Estimates, from a fitted model

For each compound: ML-estimated a lattice parameter [Å]; ML-estimated volume per atom [Å³]; ML-estimated room-temperature thermal conductivity [W/(m K)]
Ca0.8Cd0.2CO3 (R-3c) = 7.0 11.85 2.2
IrSc6Se2 (P-62m, No. 189) = 7.7 20.3 2.7
CuPtY (I4_1md, No. 109) = 4.72 18.52 30
Ge2Lu2Sn (P4/mbm, No. 127) = 6.6 21.5 14
LaCu2In2 (P4/nmm) = 4.55 21.2 25
RbH3C3S0.98Mo0.02N2O3 (I4_1/a, No. 88) = 10.3 13.49 1.4
Hf0.8Nb0.2Ni2 (P6_3/mmc, No. 194) = 5.59 13.56 12
AlCaGeH (P3m1, No. 156) = 4.11 18.09 4.5
Ca2IN (R-3m, No. 166) = 3.76 22.8 2.8
GeSbTe3 (R-3, No. 148) = 6.9 31.5 0.72
Au2CuHo (F-43m, No. 216) = 6.27 18.04 37
Tb0.82Y0.18RhIn5 (P4/mmm) = 4.58 22.6 46
Gd2FeAl3 (P63/mmc) = 7.4 19.72 7.9
AsCsF (I4/mmm, No. 139) = 5.44 28.3 1.0
ErP12Ru4 (Im-3, No. 204) = 8.1 15.08 6.5
I6LiNb (R-3, No. 148) = 7.8 35.5 0.67
MnTl4Zr (P6_222, No. 180) = 6.27 22.6 11
HfTiVTaC5N (Fm-3m) = 4.66 10.06 13
Cs0.0437Sr0.125Li0.3933La0.437TiO3 (Pm-3m, No. 221) = 3.90 11.50 2.3
Gd0.9Lu0.1Si2Ni2 (I4/mmm, No. 139) = 3.99 15.17 24
BiDyO (F-43m, No. 216) = 4.03 21.8 14
Nb2S6Sn (R3m, No. 160) = 5.35 21.1 2.1
Fe2Hf0.43Nb0.57 (P6_3/mmc, No. 194) = 5.31 13.63 10
Mg2Rh (Fd-3m, No. 227) = 6.6 17.14 52